Approximate values from a learned model for real and hypothetical materials (not calculations).

compound; theory; shortest distance across [Å]
CdCl2(0001) (R-3m)/TmIn3(100) (Pm-3m) junction, fit 4; ML-r²SCAN+rVV10; 2.92
Fm-3m Au(111) on C2/m BaBiO3(010); ML-r²SCAN+rVV10; 2.24
NbRu(101) (P4/mmm)/Ta5Si3(110) (I4/mcm) junction; ML-r²SCAN+rVV10; 2.48
W(111) (Im-3m)/AlNbO4(20-1) (C2/m) junction; ML-r²SCAN+rVV10; 2.01
Ag3PS4(100) (Pmn21)/TlI(001) (Cmcm) junction; ML-r²SCAN+rVV10; 2.83
YZn(111) (Pm-3m)/Ge(100) (Fd-3m) junction, fit 3; ML-r²SCAN+rVV10; 2.57
TiSi(110) (Pnma)/Nb3Ge(110) (Pm-3n) junction; ML-r²SCAN+rVV10; 2.46
Sb2S3(100) (Pnma)/AlTi4N3(0001) (P63/mmc) junction; ML-r²SCAN+rVV10; 2.34